Estimates from a network trained on simulations for materials that may not exist (not first-principles results):

Q: What does ML-r²SCAN give for MoO2Cl2(110) (Pmm2, no. 25)?
A: The surface energy is 0.1 J/m2.

Q: What does ML-r2SCAN+rVV10 give for the (1-10) surface of SrAs15 (P-1)?
A: The surface energy is 0.4 J/m2.

Q: What does ML-r2SCAN+U+rVV10 give for P2W2O11(230) (Pmn2_1, no. 31)?
A: The surface energy is 0.8 J/m2.

Task: estimate the ML-r²SCAN result for the (111) surface of La3Mg3Sc4AlCuIr4 (F-43m).
Answer: surface energy 1.1 J/m2

Q: What does ML-r2SCAN+rVV10 give for the (011) surface of Co2CdBi2 (Cmc21)?
A: The surface energy is 0.6 J/m2.

Task: estimate the ML-r²SCAN result for Cs24CaHg7Br40(101) (I-4m2, no. 119).
Answer: surface energy 0.1 J/m2

Q: What does ML-r²SCAN give for La6Pt2N(100) (P2_1/c, no. 14)?
A: The surface energy is 0.8 J/m2.

Q: What does ML-r²SCAN give for Nb2CoB2(211) (P4/mbm, no. 127)?
A: The surface energy is 3.1 J/m2.